Machine-learning estimates, not calculations

Al(110) covered by CoGe2(201); ML-estimated r²SCAN+rVV10; work of separation per unit area: 2.37 J m⁻²
CaF2(110) covered by AlInN2(100) [wurtzite (11-20)]; ML-estimated r²SCAN+rVV10; work of separation per unit area: 1.23 J m⁻²
orthorhombic SrZrO3(101) covered by BiInO3(110); ML-estimated r²SCAN+rVV10; work of separation per unit area: 1.51 J m⁻²
SiGe(110) covered by GaP(110); ML-estimated r²SCAN+rVV10; work of separation per unit area: 2.6 J m⁻²
VP(10-10) covered by WN(10-10); ML-estimated r²SCAN+rVV10; work of separation per unit area: 0.57 J m⁻²
P63/mcm Nb5N6(10-10) on Pna21 CdP2(010); ML-estimated r²SCAN+rVV10 (remark: this method failed a lab check: work of separation); work of separation per unit area: 2.03 J m⁻²
AgTaF6(001) covered by Pd(100); ML-estimated r²SCAN+rVV10 (remark: this method failed a lab check: work of separation); work of separation per unit area: 0.9 J m⁻²
RbLuS2(10-14) covered by TaRu(101); ML-estimated r²SCAN+rVV10 (remark: this method failed a lab check: work of separation); work of separation per unit area: 1.43 J m⁻²
ZnO(11-20) covered by Cu2ZnSnS4(100); ML-estimated r²SCAN+rVV10; work of separation per unit area: 1 J m⁻²
BiO2(100) covered by GdTaO4(001); ML-estimated r²SCAN+rVV10; work of separation per unit area: 0.77 J m⁻²
HoS(100) covered by SiTe2(0001); ML-estimated r²SCAN+rVV10; work of separation per unit area: 1.01 J m⁻²
MgB9N(0001) covered by YB12(111); ML-estimated r²SCAN+rVV10 (remark: this method failed a lab check: work of separation); work of separation per unit area: 5.68 J m⁻²
P6/mmm NdGa2(0001) on P42/mnm RuO2(110); ML-estimated r²SCAN+rVV10; work of separation per unit area: 4.36 J m⁻²
Ni(100) covered by Ru2Si(100); ML-estimated r²SCAN+rVV10; work of separation per unit area: 4.38 J m⁻²
Pt3Sn(111) bonded to GaPO4(01−12); ML-estimated r²SCAN+rVV10 (remark: this method failed a lab check: a work of adhesion's change between two substrates); interface separation energy: 0.89 J m⁻²
Pm-3m ScRh3(110) on Pm-3m PrHg(110); ML-estimated r²SCAN+rVV10; work of separation per unit area: 3.83 J m⁻²
monoclinic Al2O3(100) covered by tetragonal PbTiO3(100); ML-estimated r²SCAN+rVV10; work of separation per unit area: 2.05 J m⁻²
R-3 Ba2BiSbO6(01-12) on Fm-3m KF(100); ML-estimated r²SCAN+rVV10; work of separation per unit area: 0.49 J m⁻²
Na(100) covered by Nb3Ge(100); ML-estimated r²SCAN+rVV10; work of separation per unit area: 1.28 J m⁻²
Hf3Ge2(111) covered by MoSi2(110); ML-estimated r²SCAN+rVV10; work of separation per unit area: 3.54 J m⁻²
Ba(110) bonded to B-terminated ScB2(0001); ML-estimated r²SCAN+rVV10 (remark: this method has passed no lab check, and failed one on pairs that react); interface separation energy: 3.11 J m⁻²
TaB2(10-12) covered by δ-NbN(100); ML-estimated r²SCAN+rVV10; work of separation per unit area: 4.02 J m⁻²
NaAlF4(010) covered by Bi2Se3(0001); ML-estimated r²SCAN+rVV10; work of separation per unit area: 0.21 J m⁻²
MgBr2(0001) covered by AlB2-type YSi2(11-20); ML-estimated r²SCAN+rVV10 (remark: this method failed a lab check: work of separation); work of separation per unit area: 0.25 J m⁻²
P42/mnm MgF2(100) on P-3m1 SrMg2Sb2(10-11); ML-estimated r²SCAN+rVV10; work of separation per unit area: 0.46 J m⁻²
CoSi2(110) covered by Nb3Sn(110); ML-estimated r²SCAN+rVV10; work of separation per unit area: 4.33 J m⁻²
I4/m Nb5Te4(100) on Pnma Sr3SiO(100); ML-estimated r²SCAN+rVV10 (remark: this method failed a lab check: work of separation); work of separation per unit area: 0.66 J m⁻²
CdBr2(0001) [4H polytype] covered by Pd2B(110); ML-estimated r²SCAN+rVV10 (remark: this method failed a lab check: work of separation); work of separation per unit area: 0.52 J m⁻²
YAlO3(001) covered by Rb2PtS2(001); ML-estimated r²SCAN+rVV10; work of separation per unit area: 0.35 J m⁻²
ZrGe(010) covered by PtIn2(110); ML-estimated r²SCAN+rVV10; work of separation per unit area: 2.12 J m⁻²
Pnma Nb2C(100) on C2/c BiVO4(110); ML-estimated r²SCAN+rVV10 (remark: this method failed a lab check: work of separation); work of separation per unit area: 2.6 J m⁻²
P63/mmc Ti2AlC(0001) on Pm-3m PrHg(110); ML-estimated r²SCAN+rVV10; work of separation per unit area: 2.66 J m⁻²